Approximate values from a learned model (not calculations).

Within ML-HSE06+SOC, the AlxGa1−xN (x = 0.875)–In0.1875Al0.375Ga0.4375N heterointerface, (0001) orientation, at the in-plane lattice constant of GaN (remark: this method failed a lab check) is found to have a VBO (Al0.875Ga0.125N − In0.1875Al0.375Ga0.4375N) of -0.4 eV.

Within ML-HSE, the point defect V_Te in NaAlTe2 (C2/c, monoclinic) (remark: further charges may be stable) is found to have a (0/-) defect level above the top of the valence band of 2.1 eV.

Within an ML model of the study of a defect (r²SCAN, against HSE06's band edges), the point defect Be_B in Al3B13 (P1, triclinic) (remark: further charges may be stable) is found to have a defect formation energy for a midgap Fermi level, minimized over the allowed atomic chemical potentials of 0.9 eV.

Within ML-r²SCAN, the (101) surface of Y16Zn8Cu16Ag5Pt35 (I-4) is found to have a surface energy per unit area of 1.5 J m⁻².